Output of a DFT surrogate for materials that may not exist (not first-principles results)

When monoclinic Cs2NaBP2 (C2/m) is calculated with ML-r2SCAN+rVV10 shifted to the HSE06 gap, the n (E ∥ c, λ = 589 nm) is 2.50.
When tetragonal Ti5B2As (I4/mcm) is calculated with ML-r2SCAN, the ε1 at 633 nm is 3.9.